An In-on-P antisite defect in Sr3In2P4 (#15) was studied in ML-r²SCAN with HSE06 band edges (remark: further charges may be stable), where its (+1/0) CTL above the VBM equals 0.42 eV.